Output of a DFT surrogate for possibly hypothetical materials:

Crystal	Space group	Theory	Mean electron effective mass [m_e]
Li4MoO5	P-1, no. 2	ML-r²SCAN	4.6
K2GaO2F	P-3m1, no. 164	ML-r²SCAN	0.44